Crystal; Symmetry; Functional; Remark; Result
melt-quenched amorphous In₂₁Si₁₃Te₆₆ (at.%); -; ML-r²SCAN with HSE06's shift; "a learned potential made the glass; this method failed a lab check"; estimated Eg (Tauc) 1.0 eV
hexagonal YRe₃B₂; P6/mmm; ML-r2SCAN meta-GGA; -; intrinsic resistivity at 300 K 57 micro-ohm cm